Machine-learning estimates, not calculations

[ML-r2SCAN+rVV10] Cmcm CaPtO3(010) on I41/amd YVO4(100): work per unit area to separate the interface into two free surfaces = 1.18 J m-2
[ML-r2SCAN+rVV10] Ti3O (10-10) [P-31c]/Ir3Si (101) [I4/mcm] interface: work per unit area to separate the interface into two free surfaces = 4.88 J m-2
[ML-r2SCAN+rVV10] Ti3Se4 (10-10) [P63/m]/Ba3MgNb2O9 (11-20) [P-3m1] interface (remark: this method failed a lab check: work of separation): work per unit area to separate the interface into two free surfaces = 1.59 J m-2
[ML-r2SCAN+rVV10] TiS2 (0001) [P-3m1]/TbN (100) [Fm-3m] interface: work per unit area to separate the interface into two free surfaces = 0.99 J m-2
[ML-r2SCAN+rVV10] Ni2Ge (101) [Pnma]/SrGa4 (101) [I4/mmm] interface: work per unit area to separate the interface into two free surfaces = 2.67 J m-2
[ML-r2SCAN+rVV10] Fm-3m Pd(110) on P63/mcm Ti5Si3(10-11): work per unit area to separate the interface into two free surfaces = 4.98 J m-2
[ML-r2SCAN+rVV10] Sb2Se3 (100) [Pnma]/BaTiO3 (11-20) [R3m] interface: work per unit area to separate the interface into two free surfaces = 0.53 J m-2
[ML-r2SCAN+rVV10] Mo2GaC (0001) [P63/mmc]/Pt2B (0001) [P63/mmc] interface: work per unit area to separate the interface into two free surfaces = 5.43 J m-2
[ML-r2SCAN+rVV10] TeO2 (101) [P41212]/NaBr (100) [Fm-3m] interface: work per unit area to separate the interface into two free surfaces = 0.28 J m-2
[ML-r2SCAN+rVV10] P-421m BaTe3(100) on P-3m1 Ag2BaS2(10-11): work per unit area to separate the interface into two free surfaces = 0.45 J m-2
[ML-r2SCAN+rVV10] NiB (110) [Cmcm]/WSe2 (0001) [P63/mmc] interface (remark: this method failed a lab check: work of separation): work per unit area to separate the interface into two free surfaces = 0.95 J m-2
[ML-r2SCAN+rVV10] R-3 Mo3Te4(01-12) on I4/mmm SrGa4(103): work per unit area to separate the interface into two free surfaces = 0.75 J m-2
[ML-r2SCAN+rVV10] V (110)/NbN (001) stack (remark: this method has passed no lab check, and failed one on pairs that react): reversible work per unit area to separate the interface into two free surfaces = 3.7 J m-2
[ML-r2SCAN+rVV10] CuAl2 (110) [I4/mcm]/ZrRh3 (111) [Pm-3m] interface: work per unit area to separate the interface into two free surfaces = 4.48 J m-2
[ML-r2SCAN+rVV10] P21/c Ca3WO6(001) on F-43m ZnS(110): work per unit area to separate the interface into two free surfaces = 1.18 J m-2
[ML-r2SCAN+rVV10] TiSi2 (021) [Cmcm]/GaP (110) [F-43m] interface (remark: this method failed a lab check: work of separation): work per unit area to separate the interface into two free surfaces = 1.39 J m-2
[ML-r2SCAN+rVV10] ZrS2 (0001) [P-3m1]/WSe2 (0001) [P63/mmc] interface: work per unit area to separate the interface into two free surfaces = 0.3 J m-2
[ML-r2SCAN+rVV10] NbGa3 (001) [I4/mmm]/TiAl3 (001) [I4/mmm] interface: work per unit area to separate the interface into two free surfaces = 4.18 J m-2
[ML-r2SCAN+rVV10] K3OI (100) [Pm-3m]/PbSe (111) [Fm-3m] interface: work per unit area to separate the interface into two free surfaces = 0.98 J m-2
[ML-r2SCAN+rVV10] TiRe (100) [Pm-3m]/TiB (001) [Pnma] interface: work per unit area to separate the interface into two free surfaces = 7.9 J m-2
[ML-r2SCAN+rVV10] Pm-3m TiIr3(110) on R-3c LaAlO3(11-20) (remark: this method failed a lab check: work of separation): work per unit area to separate the interface into two free surfaces = 2.21 J m-2
[ML-r2SCAN+rVV10] ZrSi (010) [Cmcm]/Pd (111) [Fm-3m] interface: work per unit area to separate the interface into two free surfaces = 4.07 J m-2
[ML-r2SCAN+rVV10] PbS (111) [Fm-3m]/C (111) [Fd-3m] interface: work per unit area to separate the interface into two free surfaces = 1.14 J m-2
[ML-r2SCAN+rVV10] Fd-3m HfMo2(110) on Fd-3m LuIr2(110): work per unit area to separate the interface into two free surfaces = 6.28 J m-2
[ML-r2SCAN+rVV10] FeNi (001) [P4/mmm]/Ag2F (01-11) [P-3m1] interface: work per unit area to separate the interface into two free surfaces = 2.43 J m-2
[ML-r2SCAN+rVV10] Ag (100) [Fm-3m]/SnTe (100) [Fm-3m] interface (remark: this method failed a lab check: work of separation): work per unit area to separate the interface into two free surfaces = 1.13 J m-2
[ML-r2SCAN+rVV10] Zn (10-10) [P63/mmc]/SrCaGe (001) [Pnma] interface (remark: this method failed a lab check: work of separation): work per unit area to separate the interface into two free surfaces = 1.26 J m-2
[ML-r2SCAN+rVV10] I4/mmm Ba2ZnN2(101) on I-42d AgInS2(110): work per unit area to separate the interface into two free surfaces = 0.57 J m-2
[ML-r2SCAN+rVV10] LaRu2 (111) [Fd-3m]/SrZn2As2 (0001) [P-3m1] interface (remark: this method failed a lab check: work of separation): work per unit area to separate the interface into two free surfaces = 1.83 J m-2
[ML-r2SCAN+rVV10] R-3m KNdTe2(10-11) on P63/mmc InSe(0001): work per unit area to separate the interface into two free surfaces = 0.19 J m-2
[ML-r2SCAN+rVV10] YSe (100) [Fm-3m]/Ta3N5 (001) [Cmcm] interface (remark: this method failed a lab check: work of separation): work per unit area to separate the interface into two free surfaces = 1.55 J m-2
[ML-r2SCAN+rVV10] SiTe2 (10-10) [P-3m1]/SrTiO3 (100) [Pm-3m] interface (remark: this method failed a lab check: work of separation): work per unit area to separate the interface into two free surfaces = 0.38 J m-2